Rough figures, taken from calculations and perturbed at random.

The approximate hybrid DFT (HSE06) number for the 3D migration barrier of Ga migration by the interstitial mechanism in InP (F-43m, zinc-blende, charge +3) is 1.6 eV.
For reference, the approximate DFT (r2SCAN) migration barrier Em in the [0 0 1] direction for nitrogen interstitial migration in tin dioxide (SnO2) (P42/mnm, rutile, q = +3) is 0.40 eV.
The migration barrier Em in the [0 1 0] direction for magnesium interstitial migration in IGZO (InGaZnO4) (P2/m, ordered crystalline, q = +2), according to approximate DFT (r2SCAN), is about 0.79 eV.
In approximate DFT (r2SCAN), the migration barrier Em in the [0 1 0] direction associated with zirconium interstitial migration in alumina (Al2O3) (C2/m, θ-phase, q = +4) (remark: r2SCAN's barrier changed by +0.51 eV from the smaller supercell to the larger, so it may not be converged in the cell's size; In r2SCAN a form with the displaced host atom further from the guest, or the host further rearranged, lies up to 0.3 eV below the lowest compact form) is 1.56 eV.
As for diffusion of nitrogen-site sulfur via nitrogen vacancies in boron nitride (BN) (F-43m, zinc-blende, q = +2), the 3D migration barrier with approximate DFT (r2SCAN) comes out at about 6.9 eV.
Property: E_mig within the (1 1 1) plane; system: germanium interstitial migration in magnesium oxide (MgO) (Fm-3m, rock-salt, q = 0); approximate DFT (r2SCAN) value: about 0.44 eV.
For nitrogen interstitial migration in IGZO (InGaZnO4) (P2/m, ordered crystalline, q = +3), the approximate DFT (r2SCAN) migration barrier Em in the [0 1 0] direction is about 1.04 eV.
The approximate hybrid DFT (HSE06) functional places the migration barrier Em in the [0 1 0] direction for chromium interstitial migration in IGZO (InGaZnO4) (P2/m, ordered crystalline, q = +3, unpaired electrons: 3) (remark: r2SCAN's barrier changed by +0.41 eV from the smaller supercell to the larger, so it may not be converged in the cell's size) at 1.58 eV.
For the 3D migration barrier for cobalt interstitial migration in gallium phosphide (GaP) (F-43m, zinc-blende, q = 0, unpaired electrons: 1) (remark: The search reached its limit of time before it had tried every likely hop, so a lower path is likelier than usual), the approximate DFT (r2SCAN) value is about 0.09 eV.
The approximate DFT (r2SCAN) result for the 3D migration barrier of In migration by the vacancy mechanism in BN (F-43m, zinc-blende, on B's site, paired with a vacancy of B, charge -3) is 3.30 eV.
Within approximate hybrid DFT (HSE06), the 3D migration barrier for Zr migration by the interstitial mechanism in Y2O3 (Ia-3, bixbyite, charge +2) (remark: If the spin changes on the way, to 2 unpaired electrons, the barrier in r2SCAN could be as low as 2.01 eV; If the spin changes on the way, to 2 unpaired electrons, the barrier in HSE06 could be as low as 1.94 eV) comes to about 2.15 eV.
For diffusion of hafnium-site niobium via hafnium vacancies in hafnium oxide (HfO2) (P21/c, monoclinic, q = -3), the approximate hybrid DFT (HSE06) migration barrier Em in the [0 0 1] direction is 3.22 eV.
Using approximate DFT (r2SCAN), we find that the 3D migration barrier for Ga migration by the vacancy mechanism in W (Im-3m, bcc, on W's site, paired with a vacancy of W) is 2.7 eV.
The 3D migration barrier obtained with approximate hybrid DFT (HSE06) for gallium interstitial migration in zinc sulfide (ZnS) (F-43m, zinc-blende, q = +3) is about 2.3 eV.
